Approximate values from a learned model for real and hypothetical materials (not first-principles results).

Ni2VB4 (No. 71) was studied in ML-DFT-r2SCAN, where its Drude plasma frequency equals 3.7 eV.
Within ML-DFT-r2SCAN, MnMo2Si2 (No. 127) is found to have a Drude plasma frequency of 2.7 eV.
La8Y8AlCo8Ag (P3m1) was studied in ML-DFT-r2SCAN, where its Drude plasma frequency equals 1.6 eV.
Within ML-DFT-r2SCAN, Al4Au2Y3 (No. 12) is found to have a Drude plasma frequency of 3.5 eV.